Machine-learning estimates, not calculations

## InGaZnO4 (P2/m), tantalum on the gallium site next to phosphorus on the zinc site, ordered arrangement of the alloy atoms
estimated HSE06 hybrid DFT results
binding energy (positive if they attract) (P_Zn(+3) + Ta_Ga(+2) → P_Zn–Ta_Ga(+5)): -1.36 eV

## molybdenite (MoS2) (P63/mmc), vacancy on the molybdenum sublattice next to indium on the molybdenum site
ML-predicted HSE06 hybrid DFT results
binding energy (positive if they attract) (Fermi level at mid-gap): 0.47 eV

## MgO (Fm-3m), Sn on Mg's site next to interstitial Be
ML-estimated HSE06 hybrid DFT results
remark: shallow levels aren't counted
transition level above valence band (+4/+2): 3.44 eV

## zinc-blende ZnS, strontium–vacancy pair moving on the zinc sublattice, charge state -2
surrogate r2SCAN meta-GGA results
migration barrier: 1.77 eV

## 4H-SiC, cobalt–vacancy pair moving on the carbon sublattice, charge state +1
ML-r2SCAN meta-GGA results
migration barrier: 5 eV

## quartz (SiO2) (P3221), tin on the silicon site next to niobium on the silicon site
ML-predicted HSE06 hybrid DFT results
remark: shallow levels aren't counted
transition level above valence band (+1/0): 4.39 eV

## m-HfO2, magnesium on the hafnium site next to silver on the hafnium site
estimated HSE06 hybrid DFT results
binding energy (positive if they attract) (Ag_Hf(-1) + Mg_Hf(-1) → Ag_Hf–Mg_Hf(-2)): 1.02 eV

## zircon-type ZrSiO4, fluorine interstitial defect next to magnesium on the zirconium site
ML-estimated HSE06 hybrid DFT results
remark: shallow levels aren't counted
transition level above valence band (0/-1): 0.96 eV

## wurtzite ZnO, iron on the zinc site next to chlorine on the oxygen site
estimated HSE06 hybrid DFT results
binding energy (positive if they attract) (Cl_O(+1) + Fe_Zn(0) → Cl_O–Fe_Zn(+1)): 0.09 eV

## zinc-blende GaAs, tantalum on the gallium site next to niobium on the gallium site
ML-HSE06 hybrid DFT results
remark: shallow levels aren't counted
transition level above valence band (+1/0): 0.93 eV

## alpha-GaN, nitrogen antisite on the gallium site next to manganese on the gallium site
ML-predicted HSE06 hybrid DFT results
binding energy (positive if they attract) (Fermi level at mid-gap): 1.21 eV

## NiSi (Pnma), O migration by the vacancy mechanism, orthorhombic, on Si's site, paired with a vacancy of Si
ML-estimated r2SCAN meta-GGA results
migration barrier: 1.7 eV

## rutile GeO2, interstitial bromine (Br_{i}) diffusion, charge state +1
ML-estimated r2SCAN meta-GGA results
migration barrier: 0.61 eV

## cassiterite (SnO2), tellurium on the oxygen site next to hafnium on the tin site
ML-HSE06 hybrid DFT results
binding energy (positive if they attract) (Fermi level at mid-gap): 0.12 eV

## Cu2O (Pn-3m), vacancy on the copper sublattice next to rhenium on the copper site
surrogate HSE06 hybrid DFT results
binding energy (positive if they attract) (Fermi level at the valence band's top): 1.06 eV

## C (Fd-3m), chromium interstitial defect next to a substitutional germanium atom
ML-HSE06 hybrid DFT results
binding energy (positive if they attract) (Fermi level at mid-gap): 0.34 eV

## zinc-blende GaSb, nitrogen interstitial defect next to tin on the gallium site
surrogate HSE06 hybrid DFT results
binding energy (positive if they attract) (between neutral defects): 1.18 eV

## α-Al2O3 (R-3c), Be on Al's site next to Cu on Al's site
ML-predicted HSE06 hybrid DFT results
remark: shallow levels aren't counted
transition level above valence band (0/-1): 1.36 eV

## c-BN, tin on the boron site next to manganese on the boron site
estimated HSE06 hybrid DFT results
binding energy (positive if they attract) (Fermi level at the conduction band's bottom): 0.63 eV

## zinc-blende InP (F-43m), Sb on In's site next to Sn on In's site
surrogate HSE06 hybrid DFT results
remark: shallow levels aren't counted
transition level above valence band (+2/+1): 1.21 eV

## ordered Hf0.5Zr0.5O2 (Pc), sodium on the hafnium site next to arsenic on the zirconium site, ordered arrangement of the alloy atoms
estimated HSE06 hybrid DFT results
remark: shallow levels aren't counted
transition level above valence band (0/-2): 1.48 eV

## hexagonal La2O3 (P-3m1), Mn on La's site next to Sr on La's site
ML-predicted HSE06 hybrid DFT results
remark: shallow levels aren't counted
transition level below conduction band (0/-1): 3.57 eV

## Si2N2O (Cmc21), interstitial Li next to interstitial Li
estimated HSE06 hybrid DFT results
remark: shallow levels aren't counted
transition level below conduction band (+2/0): 2.81 eV

## C54 TiSi2, tin–vacancy pair moving on the silicon sublattice
estimated r2SCAN meta-GGA results
migration barrier: 1.1 eV